Estimated by a model fitted to DFT

At the ML-estimated r²SCAN+rVV10 level, tetragonal LaCuOS (102) on a cubic AlAs (110) substrate shows a work of separation (WoS) of 1.1 J/m².